Machine-learning estimates for possibly hypothetical materials (not calculations):

When CeZnHgO<sub>4</sub> (Pbam) is calculated with ML-DFT-HSE06, the estimated E<sub>gap</sub> is 2.94 eV. When VNi<sub>2</sub>Ga/β-Ga<sub>2</sub>O<sub>3</sub>(-201) is calculated with ML-r2SCAN with HSE06 band edges (remark: this method failed a lab check), the E<sub>c</sub> − E<sub>F</sub> at the interface is 0.24 eV. We ran ML-DFT-r2SCAN on YAuS (Imm2) and found that its B<sub>0</sub> is 82 GPa. We ran ML-r2SCAN+rVV10 on Zn2Si2Sb3As (Pc) and found that its isotope-pure κ<sub>ph</sub> at T = 300 K, averaged over directions (BTE, r2SCAN) is 16.5 W/(m K).